Crystal & Space group & System & Method & Remark & Result \\
\hline
SrSmMgNbO6 & Pc, #7 & - & ML-DFT-r2SCAN & - & shear modulus 84 GPa \\
CaIr3P & P4/nmm, #129 & - & ML-DFT-r2SCAN & - & resistivity ρ at 300 K 34.9 uOhm cm \\
β-Ga2O3/β-In0.5Al0.5GaO3 interface, pseudomorphic on β-Al0.5In0.25Ga1.25O3(001) & - & - & an ML model of a dielectric-dependent hybrid+SOC & this method failed a lab check & conduction-band offset (β-Al0.5In0.5GaO3 minus β-Ga2O3) 0.01 eV \\
CoNi14Pt & Amm2, #38 & (001) surface plane & ML-DFT-r2SCAN & - & WF 4.73 eV \\
largely disordered IrZr on amorphous HfSiO4 & - & - & ML-DFT-r2SCAN & a learned potential made the glass & work of adhesion Wad for rigid separation 2.99 J m-2 \\
CuGe2Mg3 & Cc, #9 & - & ML-DFT-HSE06 & - & estimated VBM–CBM gap 0.00 eV \\
ZnGd2O4 & P-1, #2 & - & ML-r2SCAN+U & - & effective mass (holes) 4.0 m0 \\
Ba3NiC6 & P6_3/m, #176 & - & ML-r2SCAN+rVV10 & - & effective mass of electrons 0.69 m0 \\
Tc2Ir3Pt2 & Cmmm, #65 & - & ML-DFT-r2SCAN & - & ωp 6.16 eV \\
C24H22Na2Te12P4 & P-1 & - & ML-DFT-HSE06 & - & estimated VBM–CBM gap 1.44 eV \\
Ga0.4375In0.5625As/CdSe interface, pseudomorphic on In0.375Al0.625As(001) & - & - & ML-HSE06+SOC & this method failed a lab check & valence-band offset (In0.5625Ga0.4375As minus CdSe) 0.73 eV \\
Ba2ScPaO6 & P2_1/c, #14 & - & ML-DFT-r2SCAN & - & high-frequency dielectric constant ε∞ (r2SCAN) 4.26 \\
Sr4O3 & R-3m, #166 & (01-18) surface plane & ML-DFT-r2SCAN & - & CO adsorption energy using the regularized-restored SCAN (r²SCAN) functional -1.64 eV \\
CaGdCuSe2S & Cmcm, #63 & point defect Ca_i, defect formation energy minimized over growth conditions & ML-r2SCAN+rVV10 with HSE06 band edges & further charges may be stable & ΔHf (EF = E_VBM + Eg/2) 3.46 eV \\
Ba6Ag5In & Immm & - & ML-DFT (LDA) & - & ΔHf -0.26 eV/atom \\
orthorhombic LaInO3(110) on top of tetragonal FePd(100) & - & - & ML-r2SCAN+rVV10 & this method failed a lab check & interface separation energy 2.21 J m-2 \\
SrIn5Ni3 & P6_3/m, #176 & - & ML-DFT-r2SCAN & - & incompressibility 75 GPa \\
β-AlGaO3/β-Ga1.5In0.5O3 interface, pseudomorphic on β-Al0.75Ga1.25O3(010) & - & - & an ML model of a dielectric-dependent hybrid+SOC & this method failed a lab check & valence-band offset (β-AlGaO3 minus β-In0.5Ga1.5O3) -0.11 eV \\
cubic IrAs3(110) with a rhombohedral SrSn2As2(0001) overlayer, lattice match 3 & - & - & ML-r2SCAN+rVV10 with HSE06 band edges & this method failed a lab check & Schottky barrier Φn 1.00 eV \\
La6GeSb2Te3 & Cmm2, #35 & - & ML-DFT-HSE06 & - & estimated VBM–CBM gap 0.00 eV \\
amorphous Ga41S28Se31 & - & - & ML-r2SCAN+D3 & a learned potential made the glass & energy of formation (E_form) -0.66 eV/atom \\
SiS2 & P6_3mc, #186 & point defect V_S & ML-r2SCAN+rVV10 with HSE06 band edges & further charges may be stable & (+/0) thermodynamic transition level above the valence band edge 1.30 eV \\
ScNiGa2 on AlN(10-10) & - & - & ML-DFT-r2SCAN & - & interfacial energy 1.61 J m-2 \\
C10H9BrN2O3 & P-1, #2 & - & ML-r2SCAN+rVV10 & - & effective mass of electrons 7.2 m0 \\
Ba9LuMg12V6In3 & P6/mmm, #191 & - & ML-PBEsol+SOC & - & resistivity ρ at 300 K 161 uOhm cm \\
cubic Au(110) on top of monoclinic Ba2TiO4(001), lattice match 2 & - & - & ML-r2SCAN+rVV10 & this method failed a lab check & interface separation energy 0.82 J m-2 \\
Ac2NBr3 & Ibam & - & ML-DFT-r2SCAN & - & estimated VBM–CBM gap 3.36 eV \\
amorphous Fe65B19Si16 & - & - & ML-DFT-r2SCAN & a learned potential made the glass & volumetric mass density 6.76 g/cm^3 \\
FeGa35N36 & P3m1, #156 & - & ML-GW (G0W0 from r2SCAN) & - & estimated VBM–CBM gap 2.72 eV \\
CoAl(110) on N-ended MoN(11−20) (δ-MoN structure) & - & - & ML-r2SCAN+rVV10 & this method failed a lab check & work of interfacial separation per unit area 2.35 J m-2 \\
film of crystalline CaTa on amorphous Al2O3, with 2 interfacial O atoms per nm² & - & - & ML-DFT-r2SCAN & a learned potential made the glass; this method failed a lab check & EWF 3.19 eV \\
PtS6Br2 & P-1, #2 & (100) surface plane & ML-DFT-r2SCAN & - & E_ads(H) from r2SCAN 0.63 eV \\